# A fitted model's guesses

With ML-r2SCAN shifted to the HSE06 gap, we obtain for La5O4(SO3)2Cl3 (space group C2/m) an efficiency of an ideal solar cell 0.5 μm thick by direct absorption of 0.0 %.